1. amorphous Zr61La19Hf16Si4 oxynitride with 11% N: ML-r²SCAN+rVV10 (remark: a learned potential made the glass) mass density (ρ) 6.20 g/cm3
2. K6 Mo10 Ni9 P5 [P4₂/mcm]: ML-DFT (r2SCAN) direction-averaged coefficient of linear thermal expansion (CLTE) at room temperature 15.1 ppm/K
3. amorphous Mo35Ti28Bi20Te17 oxide: ML-DFT (r2SCAN) (remark: a learned potential made the glass) ε_s 22.5
4. MnP2 [I4/mcm]: ML-DFT (r2SCAN) direction-averaged coefficient of linear thermal expansion (CLTE) at room temperature 11.1 ppm/K
5. Ir (111) bonded to NaCl (110): ML-r²SCAN+rVV10 (remark: this method failed a lab check) reversible work per unit area to separate the interface into two free surfaces 0.59 J m⁻²
6. ZrO₂ (101) [P4₂/nmc]/SrMg₂N₂ (0001) [P3̄m1] interface: ML-r²SCAN+rVV10 with HSE06 band edges VBO (ZrO₂ relative to SrMg₂N₂) -2.83 eV
7. Co1 Ti1 Zn2 [P4/mmm], (100) facet: ML-DFT (r2SCAN) surface energy σ 1.94 J m⁻²
8. C₁₀H₁₄F₆Cs₂O₄Sn₂ [P1̄]: ML-r²SCAN+rVV10 m_e* 3.9 m_e